# Properties predicted by machine learning for real and hypothetical materials (not simulated directly)

Q: What does ML-DFT-r2SCAN give for melt-quenched amorphous In60As19S21 (remark: a learned potential made the glass)?
A: The static relative permittivity is 26.4.

Q: What does ML-DFT-r2SCAN give for melt-quenched amorphous Si0.64Al0.18Hf0.18O1.206N0.469 (remark: a learned potential made the glass)?
A: The static relative permittivity is 8.0.

Task: estimate the ML-DFT-r2SCAN result for melt-quenched amorphous 66.7Ta2O5·33.3WO3 (remark: a learned potential made the glass).
Answer: static relative permittivity 17.8

Task: estimate the ML-DFT-r2SCAN result for amorphous Ga59In37Zn4 oxide (remark: a learned potential made the glass).
Answer: static relative permittivity 13.3

Task: estimate the ML-DFT-r2SCAN result for melt-quenched amorphous 83.6SnO2·5.8In2O3·10.6ZnO (remark: a learned potential made the glass).
Answer: static relative permittivity 14.8

Q: What does ML-DFT-r2SCAN give for amorphous Hf68Si22Ni10 oxide (remark: a learned potential made the glass)?
A: The static relative permittivity is 14.3.

Task: estimate the ML-DFT-r2SCAN result for melt-quenched amorphous 48.9Ta2O5·27.5HfO2·19.8SrO·3.8Sc2O3 (remark: a learned potential made the glass).
Answer: static relative permittivity 17.7

Task: estimate the ML-DFT-r2SCAN result for melt-quenched amorphous 48HfO2·22SrO·16ZrO2·14SiO2 (remark: a learned potential made the glass).
Answer: static relative permittivity 15.2

Q: What does ML-DFT-r2SCAN give for melt-quenched amorphous As15Te10Se75 (remark: a learned potential made the glass)?
A: The static relative permittivity is 11.9.

Task: estimate the ML-DFT-r2SCAN result for amorphous Nb oxynitride with 21% N (remark: a learned potential made the glass).
Answer: static relative permittivity 29.1

Q: What does ML-DFT-r2SCAN give for amorphous Sb oxide (remark: a learned potential made the glass)?
A: The static relative permittivity is 15.3.

Q: What does ML-DFT-r2SCAN give for melt-quenched amorphous Si0.63Al0.37O1.606N0.14 (remark: a learned potential made the glass)?
A: The static relative permittivity is 5.45.